AsPd₂SbSr [No. 129] by ML-DFT (r2SCAN) => daylight through a 10 nm film 55 %
Au₁₁GaY [No. 12] by ML-DFT (r2SCAN) => permittivity at 633 nm (ε1) -12
Bi₂Ca₃S₄Se₂ [No. 166] by ML-r²SCAN+rVV10 shifted to the HSE06 gap => onset of direct absorption at 10 per μm 2.9 eV
CoP₃Si₃ [No. 4], (001)-oriented surface by ML-DFT (r2SCAN) => predicted gap at face 0.6 eV